Q: What does ML-DFT-r2SCAN give for the (010) surface plane of Gd₃BiO₇ (space group No. 2) (from the bulk band edges)?
A: The valence band maximum below the vacuum level is 5.70 eV.

Q: What does ML-DFT-r2SCAN give for Ta₃Sr on a ZrO₂ substrate (remark: a learned potential made the glass; this method failed a lab check)?
A: The effective metal work function is 3.54 eV.